In$_{8}$IrNi$_{7}$ (P4/mmm) by ML-r²SCAN → Young's modulus E 132 GPa
Ni$_{2}$HoB$_{2}$C (I4/mmm) by ML-r²SCAN → Young's modulus E 218 GPa
W$_{5}$SrSi$_{3}$ (I4/mmm) by ML-r²SCAN → Young's modulus E 228 GPa
Ga3Rh (Pnma) by ML-r²SCAN → Young's modulus E 103 GPa
CrCa$_{3}$Ge$_{9}$Se$_{3}$O$_{24}$ (Pmm2) by ML-r²SCAN → Young's modulus E 93 GPa
ordered Sn$_{0.125}$Ge$_{0.5}$Si$_{0.375}$ (Amm2) by ML-r2SCAN+rVV10 → Young's modulus E 135 GPa
Sc$_{2}$ZrN$_{3}$ (P-3m1) by ML-r²SCAN → Young's modulus E 418 GPa
Cr$_{7}$LaBa$_{8}$F$_{40}$ (P1) by ML-r2SCAN+U → Young's modulus E 65 GPa